Surrogate-model predictions

- InGaZnO$_{4}$ (indium gallium zinc oxide) (P2/m, #10), defect pair of aluminum replacing indium and arsenic replacing indium, compositionally ordered alloy: ML-estimated HSE06 (remark: shallow levels aren't counted) transition level above valence band (+2/0) 2.5 eV
- 2H-MoS2 (P63/mmc), interstitial Cl next to interstitial Co: ML-predicted HSE06 (remark: shallow levels aren't counted) transition level above valence band (+1/0) 0.72 eV